Machine-learning estimates, not calculations

monoclinic HfO2 in P21/c, Lu on Hf's site next to Mo on Hf's site by estimated HSE → complex binding energy (isolated defects minus complex) for Lu$_{Hf}$′ + Mo$_{Hf}^{•}$ -> (Lu$_{Hf}$-Mo$_{Hf}$)$^{×}$ 0.3 eV
alpha-quartz SiO$_2$, Ca atom occupying a Si lattice site complexed with a missing Si atom by ML-estimated HSE → complex binding energy (isolated defects minus complex) for neutral defects 4.19 eV
rutile SnO$_2$, Nb atom occupying a Sn lattice site complexed with C at an interstitial site by estimated HSE → complex binding energy (isolated defects minus complex) for Nb$_{Sn}^{•}$ + C$_{i}^{••}$ -> (Nb$_{Sn}$-C$_{i}$)$^{•••}$ -0.25 eV
zinc-blende GaAs in F-43m, Al on Ga's site next to Zr on Ga's site by estimated HSE → complex binding energy (isolated defects minus complex) for neutral defects -0.01 eV
CuAu-I ordered InGaAs2 in P-4m2, Zn on Ga's site next to interstitial Ni, an ordered alloy by estimated HSE → complex binding energy (isolated defects minus complex) for Zn$_{Ga}$′ + Ni$_{i}^{•}$ -> (Zn$_{Ga}$-Ni$_{i}$)$^{×}$ 0.49 eV
wurtzite ZnO, I atom occupying an O lattice site complexed with an I atom occupying an O lattice site by ML-estimated HSE → complex binding energy (isolated defects minus complex) for neutral defects -0.36 eV
zinc-blende AlAs in F$\bar{4}$3m, No. 216, Sn atom occupying an Al lattice site complexed with Ni at an interstitial site by ML-HSE → complex binding energy (isolated defects minus complex) for Sn$_{Al}^{•}$ + Ni$_{i}^{•}$ -> (Sn$_{Al}$-Ni$_{i}$)$^{••}$ -0.37 eV
wurtzite GaN in P63mc, Te on N's site next to Zr on Ga's site by ML-HSE → complex binding energy (isolated defects minus complex) for Te$_{N}^{•}$ + Zr$_{Ga}^{•}$ -> (Te$_{N}$-Zr$_{Ga}$)$^{••}$ -0.52 eV